Machine-learning estimates for materials that may not exist (not simulated directly)

crystal  space group  case  method  remark  result
amorphous La39Hf31Ta30 oxide  -  -  ML-r2SCAN+rVV10  a learned potential made the glass  modulus of elasticity in tension 100 GPa
a-Nb0.88Ca0.12O2.15N0.113  -  -  ML-r2SCAN+rVV10  a learned potential made the glass  modulus of elasticity in tension 72 GPa
Sr2Ga6Ag3Au  P-4m2  -  ML-r2SCAN  -  formation energy per atom -0.35 eV per atom
Ba1 Fe1 O9 Si3  Cc, #9  -  ML-r2SCAN+U  without LO-TO splitting  highest-frequency Γ mode without LO–TO splitting 1081 cm^-1
LuYGaSbO7  C2/c  neutral O vacancy, O-rich  ML-r2SCAN  -  ΔE_f 3.99 eV
Ge6 Li1 Rh3  P-3m1, #164  (0001)-oriented surface  ML-r2SCAN  -  E_vac − E_F 3.49 eV
Hg13 Sr5 Zr5  P-1, #2  (001)-oriented surface  ML-r2SCAN  -  E_vac − E_F 3.06 eV
Ag2 Cd1 Se1 Si1 Te3  Cm, #8  Ag_Te center  ML-r2SCAN+rVV10 with HSE06 band edges  further charges may be stable  (+1/0) level relative to the valence band maximum 0.72 eV
Zr2Cu/GaN(0001)  -  -  ML-r2SCAN  -  interfacial energy γ -1.00 J/m²
a-(La2O3)0.32(Al2O3)0.32(HfO2)0.213(TiO2)0.148  -  -  ML-r2SCAN+rVV10  a learned potential made the glass  modulus of elasticity in tension 102 GPa
Cu2 Ge1 Sn1 Te4  P3_121, #152  -  ML-r2SCAN  -  bulk modulus K 46.1 GPa
Ga4 P1 Sb3  I-4, #82  -  ML-r2SCAN+rVV10  -  bulk modulus K 62 GPa